Estimates for ideal, clean interfaces

BaO2(001) (I4/mmm) with a ThTe(110) (Pm-3m) overlayer
functional: ML-estimated r²SCAN+rVV10
remark: this method failed a lab check: work of separation
W_sep: 4.2 J m⁻²

Lu2WO6(101) (P2/c) with a HfO2(111) (Fm-3m) overlayer
functional: ML-estimated r²SCAN+rVV10
W_sep: 1.2 J m⁻²

Rb2PbCl6(111) (Fm-3m) with an YH2(111) (Fm-3m) overlayer
functional: ML-estimated r²SCAN+rVV10
remark: this method failed a lab check: work of separation
W_sep: 2.5 J m⁻²

Im-3m W(100) on R-3m SrZrN2(10-14)
functional: ML-estimated r²SCAN+rVV10
remark: this method failed a lab check: work of separation
W_sep: 2.3 J m⁻²